Surrogate-model predictions

Q: What does estimated HSE06 hybrid DFT give for the H_i–Si_O complex in HfO2 (Pca2_1)?
A: The binding energy for (Si_O–H_i)^- formed from Si_O^2- + H_i^+ (positive if bound) is 1.59 eV.

Task: estimate the ML-HSE06 hybrid DFT result for the Zn_Si–B_C complex in 3C-SiC (remark: shallow levels aren't counted).
Answer: (2-/-) level relative to the valence band maximum 1.82 eV